ordered Al0.5In0.5BSb2 (Amm2) by ML-r2SCAN+rVV10 → Young's modulus 102 GPa
BaPuO3 (Pm-3m) by ML-r2SCAN+U → volume 17.3 Å³ per atom